Estimates, from a fitted model

Note that the room-temperature ML-estimated Debye temperature θ_D of Y$_{6}$InTe$_{2}$ is 226 K.
Exercise 4. Use the fact that the ML-estimated Debye temperature of Sr$_{2}$Mn$_{4}$P$_{5}$In is 310 kelvin.
Under ambient conditions, Co$_{2}$CuTe$_{4}$ has an ML-estimated Debye characteristic temperature of 249 kelvin.
Per our discussion, SrIn4Cu2O9 has an ML-estimated Debye characteristic temperature of 350 K.
The ML-estimated Debye temperature θ_D of Sn$_{0.5}$W$_{0.5}$S$_{2}$ is 218 kelvins.
Rb$_{3}$ZrCuSb$_{3}$'s ML-estimated Debye temperature Θ_D is 139 kelvin.
The room-temperature ML-estimated Debye characteristic temperature for DyNbTi is approximately 224 K.
hexagonal La$_{2}$Fe$_{7}$ (P6$_{3}$/mmc) features an ML-estimated Debye temperature θ_D of 260 kelvins.
The ML-estimated Debye θ of Re2Te8S4 (space group R-3) is roughly 149 K.
The material of interest, Cr1.6Fe0.4GeC (space group P63/mmc), has an ML-estimated Debye temperature of 472 K.
IIRC the ML-estimated Debye temperature of ScPd2Al is around 240 K.